crystal; space group; system; theory; remark; result
CsBiS2; P1; (001) surface; ML-r2SCAN meta-GGA; -; valence band maximum below the vacuum level 4.51 eV
rhombohedral InSe(0001) covered by Co2MnGa(100); -; -; ML-r2SCAN+rVV10; this method failed a lab check; interface separation energy 1.43 J/m2
Al5 Cu1 Y2; #139; (101) slab; ML-r2SCAN meta-GGA; -; surface energy γ 1.27 J/m2
a-Y-Si-Mg-O-N (cation ratio Y:Si:Mg = 58:26:16, N/(N+O) = 0.05); -; -; ML-r2SCAN meta-GGA; a learned potential made the glass; estimated Eg (with band tails) 3.86 eV
amorphous H62B15Co16C7; -; -; ML-r2SCAN meta-GGA; a learned potential made the glass; formation energy per atom (E_form) -0.19 eV atom⁻¹
a-SiBKOx (Si:B:K = 44:35:21); -; -; ML-r2SCAN with HSE06's shift; "a learned potential made the glass; this method failed a lab check"; estimated Tauc gap energy ET 6.90 eV
AgScO2(01-12) covered by ZrH2(101); -; -; ML-r2SCAN+rVV10 with HSE06 band edges; this method failed a lab check; ΦBn 0.95 eV
Cd1 In2 Sn2; #11; -; ML-r2SCAN+rVV10; without LO-TO splitting; top zone-centre optical mode 153 cm^-1
C4 Cs4 N4 Re6 S9; #2; (100) slab, from the bulk band edges; ML-HSE06 hybrid DFT; -; valence band maximum below the vacuum level 4.81 eV
ZrPt3 on ZnSe(001); -; -; ML-r2SCAN meta-GGA; -; γ_int 1.16 J/m2
Ag6 S1 Se2; #136; -; ML-r2SCAN meta-GGA; -; hole mass 0.61 m_0
Pd(001) on BAs(110) (zinc blende structure); -; -; ML-r2SCAN+rVV10 with HSE06 band edges; -; ΦBn 1.60 eV